ML estimates for materials that may not exist.

[ML-r2SCAN+rVV10] amorphous Ta87Ni8B5 oxide (remark: a learned potential made the glass): E = 91 GPa
[ML-r2SCAN+rVV10] amorphous tin niobium hafnium oxide (Sn0.75Nb0.15Hf0.1O2.075) (remark: a learned potential made the glass): E = 123 GPa
[ML-r2SCAN+rVV10] amorphous Si30.7Al4.2O59.9N5.2 (remark: a learned potential made the glass): E = 84 GPa
[ML-r2SCAN+rVV10] amorphous indium tin sodium oxide (In0.55Sn0.31Na0.14O1.515) (remark: a learned potential made the glass): E = 103 GPa